Estimated by a model fitted to DFT

Compound & Functional & Remark & Work of separation [J/m²] \\
\hline
I4/mmm Hf3Te2(001) on Fm-3m Cu(110) & ML-estimated r2SCAN+rVV10 & - & 1.1 \\
film of Cu(001) on rhenium diboride-structured ReB$_2$(10−10) & ML-estimated r2SCAN+rVV10 & this method has passed no lab check, and failed one on pairs that react & 4 \\